Estimates for ideal, clean interfaces

[ML-predicted r2SCAN+rVV10] chromium dioxide (101) grown on Ni2In3(10-10): ideal work of separation = 2 J/m²
[ML-predicted r2SCAN+rVV10] AuSn(0001) grown on mercuric iodide (001) (remark: this method failed a lab check: work of separation): ideal work of separation = 0.6 J/m²
[ML-predicted r2SCAN+rVV10] zirconium pentatelluride (010) grown on scandium monotelluride (10-10): ideal work of separation = 0.5 J/m²
[ML-predicted r2SCAN+rVV10] magnesium diboride (0001) grown on PdCu3(111): ideal work of separation = 3.9 J/m²
[ML-predicted r2SCAN+rVV10] P42/mnm MgH2(100) on P-4m2 HgCdTe2(001) [zincblende (100)]: ideal work of separation = 0.4 J/m²
[ML-predicted r2SCAN+rVV10] niobium digermanide (10-10) grown on thorium dioxide (110) (remark: this method failed a lab check: work of separation): ideal work of separation = 1.5 J/m²
[ML-predicted r2SCAN+rVV10] Ni2In3(0001) grown on palladium diarsenide (111): ideal work of separation = 2.2 J/m²
[ML-predicted r2SCAN+rVV10] hafnium tritelluride (001) grown on zinc gallate (100) (remark: this method failed a lab check: work of separation): ideal work of separation = 0.3 J/m²
[ML-predicted r2SCAN+rVV10] iridium(110) grown on BiGaO3(010) (remark: this method failed a lab check: work of separation): ideal work of separation = 1 J/m²
[ML-predicted r2SCAN+rVV10] Fm-3m TbTe(100) on I4/mcm W5Si3(100): ideal work of separation = 1.8 J/m²
[ML-predicted r2SCAN+rVV10] palladium(110) grown on CuBS2(101) (remark: this method failed a lab check: work of separation): ideal work of separation = 2.4 J/m²
[ML-predicted r2SCAN+rVV10] YNi2(111) grown on MgAl2Se4(0001) (remark: this method failed a lab check: work of separation): ideal work of separation = 1.2 J/m²
[ML-predicted r2SCAN+rVV10] CoAl(110) on O-ended PdCoO2(0001) (delafossite structure) (remark: this method has passed no lab check, and failed one on pairs that react): ideal work of separation = 3.8 J/m²
[ML-predicted r2SCAN+rVV10] P63/mmc Ti3SiC2(0001) on R-3m KHoS2(0001) (remark: this method failed a lab check: work of separation): ideal work of separation = 0.4 J/m²
[ML-predicted r2SCAN+rVV10] barium(110) deposited on M′-fergusonite-type yttrium tantalate (−111) (remark: this method failed a lab check: a work of adhesion's change between two substrates): ideal work of separation = 0.9 J/m²
[ML-predicted r2SCAN+rVV10] strontium(0001) grown on ruthenium aluminide (110): ideal work of separation = 2.2 J/m²
[ML-predicted r2SCAN+rVV10] Pm-3m TbMg(111) on P63/mmc Ti2GaC(0001): ideal work of separation = 2.9 J/m²
[ML-predicted r2SCAN+rVV10] Pm-3m HfRu(110) on Fd-3m LaRh2(111): ideal work of separation = 3.3 J/m²
[ML-predicted r2SCAN+rVV10] Hf5Si3(0001) grown on ditungsten boride (001): ideal work of separation = 4.7 J/m²
[ML-predicted r2SCAN+rVV10] rhodium silicide (100) grown on lead telluride (110) (remark: this method failed a lab check: work of separation): ideal work of separation = 1.1 J/m²
[ML-predicted r2SCAN+rVV10] RbLaO2(10-14) grown on antimony selenide (100): ideal work of separation = 0.4 J/m²
[ML-predicted r2SCAN+rVV10] CaMg2As2(0001) grown on magnesium oxide (100): ideal work of separation = 0.6 J/m²
[ML-predicted r2SCAN+rVV10] Ru5Si3(110) grown on Ti2AlC(0001): ideal work of separation = 5.1 J/m²
[ML-predicted r2SCAN+rVV10] TaMoN(001) grown on calcium chloride (110) (remark: this method failed a lab check: work of separation): ideal work of separation = 0.5 J/m²